ML-r²SCAN predicts that the Ca-Ni-In compound Ca<sub>3</sub>NiIn (space group Cmcm) has a bandwidth of hyperbolic dispersion of 0.000 eV.
ML-r²SCAN predicts that Ga2RuZn2 (space group C2/m) has a bandwidth of hyperbolic dispersion of 0.000 eV.
ML-r²SCAN predicts that the Yb-Sr-Pt compound YbSr<sub>2</sub>Pt<sub>2</sub> (space group P4/mbm) has a bandwidth of hyperbolic dispersion of 0.000 eV.
ML-r²SCAN predicts that the Sc-Mg-Rh-Ga compound Sc<sub>4</sub>MgRh<sub>2</sub>Ga (space group R-3m) has a bandwidth of hyperbolic dispersion of 0.000 eV.
ML-r²SCAN predicts that SrNi2Ir (space group R3m) has a bandwidth of hyperbolic dispersion of 0.000 eV.
ML-r²SCAN predicts that the La-Sn compound LaSn<sub>8</sub> (space group Pm) has a bandwidth of hyperbolic dispersion of 0.000 eV.
ML-r2SCAN+rVV10 gives Ta<sub>3</sub>Al<sub>2</sub>Se<sub>2</sub>S<sub>4</sub> (space group R32) a bandwidth of hyperbolic dispersion of 0.164 eV.
ML-r²SCAN predicts that Ca3Pd4P4 (space group Immm) has a bandwidth of hyperbolic dispersion of 0.000 eV.
ML-r²SCAN gives NiPd6InTe (space group C2/m) a bandwidth of hyperbolic dispersion of 0.000 eV.
ML-r²SCAN predicts that Y<sub>3</sub>Ta<sub>3</sub>GaMo<sub>13</sub>Pt<sub>2</sub> (space group R-3m) has a bandwidth of hyperbolic dispersion of 0.000 eV.
ML-r²SCAN predicts that Sc3MgHf2 (space group P4/mmm) has a bandwidth of hyperbolic dispersion of 0.000 eV.
ML-r²SCAN gives HfGa2Fe5 (space group I4/mmm) a bandwidth of hyperbolic dispersion of 0.000 eV.
ML-r²SCAN gives the Nb-Au compound NbAu<sub>2</sub> (space group P6/mmm) a bandwidth of hyperbolic dispersion of 0.013 eV.
ML-r²SCAN gives Sc3ZrPt2 (space group P4/mbm) a bandwidth of hyperbolic dispersion of 0.000 eV.
ML-r²SCAN gives Nb<sub>4</sub>As<sub>8</sub>IrPd<sub>3</sub> (space group Pnma) a bandwidth of hyperbolic dispersion of 0.000 eV.
ML-r²SCAN predicts that YPdAg4 (space group Pmma) has a bandwidth of hyperbolic dispersion of 0.000 eV.